iridium strontium boride Ir$_{3}$SrB (I4/mcm, tetragonal) by ML-r2SCAN -> elastic constant (C66) 66.4 GPa
Na2Zn2Co5At4W5O20 (P-1) by ML-r2SCAN+U -> elastic constant (C66) 27.2 GPa
GaLaAuSe3 (Cmcm) by ML-r2SCAN+rVV10 -> elastic constant (C66) 14.4 GPa
vanadium chromium boride VCrB$_{2}$ (Amm2, orthorhombic) by ML-r2SCAN -> elastic constant (C66) 255.0 GPa
rubidium oxide RbO (I4$_{1}$/acd, tetragonal) by ML-r2SCAN -> elastic constant (C66) 14.7 GPa
Au$_{2}$OSe (P4/nmm, tetragonal) by ML-r2SCAN -> elastic constant (C66) 29.8 GPa
HfRhPt$_{2}$ intermetallic (Amm2, orthorhombic) by ML-r2SCAN -> elastic constant (C66) 113.3 GPa
silver manganese chromium oxide Ag$_{2}$MnCr$_{2}$O$_{6}$ (C2/m, monoclinic) by ML-r2SCAN -> elastic constant (C66) 72.7 GPa
cesium lanthanum vanadium oxide CsLa$_{5}$V$_{2}$O$_{13}$ (C2/m, monoclinic) by ML-r2SCAN -> elastic constant (C66) 32.4 GPa
VMgO$_{3}$F (P2$_{1}$/m, monoclinic) by ML-r2SCAN -> elastic constant (C66) 43.7 GPa
Gd$_{2}$Ga$_{4}$NiW intermetallic (Immm, orthorhombic) by ML-r2SCAN -> elastic constant (C66) 83.0 GPa
Co3Rh2Pd4 (Cm) by ML-r2SCAN -> elastic constant (C66) 85.5 GPa